Machine-learning estimates, not calculations

We ran estimated HSE06 on the Si monovacancy and one Mn atom in an interstitial position side by side in 4H-SiC (remark: shallow levels aren't counted) and found that its -1/-2 ionization level above the VBM is 2.7 eV. We ran ML-predicted HSE06 on a complex of the Si_O substitutional defect and Sr occupying one Zr site at nearest-neighbour separation in monoclinic ZrO2 (remark: shallow levels aren't counted) and found that its E(-1/-2) − E_VBM is 3.42 eV. When a Fe_i interstitial beside substitutional Ge on the Si sublattice in alpha-quartz SiO2 in P3221 is calculated with ML-HSE06 (remark: shallow levels aren't counted), the ε(0/-1) above the valence band maximum is 7.01 eV. We ran ML-predicted HSE06 on Fe on the Ga site beside Fe at a Ga site in beta-Ga2O3 in C2/m and found that its binding energy when E_F lies at the host's own trapped hole's level is -0.28 eV. When one Cu atom in an interstitial position next to P substituting for Hf in monoclinic HfO2 is calculated with ML-predicted HSE06, the binding energy associated with P_Hf(+1) + Cu_i(+2) → P_Hf–Cu_i(+3) is 0.49 eV. When the I_N substitutional defect with Y on the Ga sublattice as its nearest neighbour in wurtzite GaN in P63mc is calculated with surrogate HSE06, the energy lowering upon pairing, I_N(+2) + Y_Ga(0) → I_N–Y_Ga(+2) is 0.15 eV.